Surrogate-model predictions for materials that may not exist.

Task: estimate the ML-r2SCAN meta-GGA result for a-Y18.9Al12.3Ge7.3O61.5 (remark: a learned potential made the glass).
Answer: formation energy -3.23 eV atom⁻¹

Task: estimate the ML-r²SCAN with HSE06 band edges result for a Mg-for-Nd substitution in NdAlO3 (neodymium aluminum oxide) in #167 (growth conditions most conducive to defect formation) (remark: further charges may be stable).
Answer: defect formation energy at mid-gap 0.85 eV

Q: What does an ML model of a dielectric-dependent hybrid with spin–orbit coupling give for CaZr0.5Ge0.5O3/KNbO3 on NdGaO3(001) (remark: this method failed a lab check)?
A: The VBM of the first layer relative to the second layer is -0.46 eV.

Task: estimate the ML-r2SCAN meta-GGA result for La4Ru2Pd in #43.
Answer: predicted E_gap 0.00 eV

Q: What does ML-r²SCAN+rVV10 give for a neutral La vacancy in Cs2RbLaCl6 in P63cm (La-rich)?
A: The formation energy E_f is 13.05 eV.

Q: What does ML-r2SCAN meta-GGA give for the (1 1 1) Ca3MnC surface in #47?
A: The ΔE_H* (r2SCAN) is -0.91 eV.

Task: estimate the ML-r²SCAN with HSE06 band edges result for an ErZn12 contact to Si(110), with Se segregation (remark: this method failed a lab check; 4f levels left out).
Answer: electron injection barrier 0.43 eV

Task: estimate the ML-r2SCAN meta-GGA result for RbBiClF3 in #12.
Answer: predicted E_gap 4.77 eV

Q: What does an ML model of the study of a defect (r²SCAN, against HSE06's band edges) give for a Li-for-Zn substitution in Zn2SnSiP4 in #82 (remark: further charges may be stable)?
A: The formation energy of the defect with the Fermi level at mid-gap, under growth conditions that favour it is 0.31 eV.

Task: estimate the ML-r²SCAN+rVV10 result for amorphous Si17Ge28Te55 (remark: a learned potential made the glass).
Answer: mass per unit volume 4.92 g/cm³

Q: What does ML-r2SCAN meta-GGA give for the (1 1 1) Zr6TaSi4Mo9 surface in #123?
A: The E_vac − E_F is 3.95 eV.

Task: estimate the ML-r²SCAN+rVV10 result for monoclinic NdSe2(100) covered by tetragonal Ba4Sb2O(001) (remark: this method failed a lab check).
Answer: work of separation W_sep 0.68 J/m2